formula  functional  valence-band offset (film minus the substrate) [eV]
SnTe(100)/AlGaAs₂(100) [zincblende (110)]  ML-r2SCAN+rVV10 with HSE06 band edges  0.8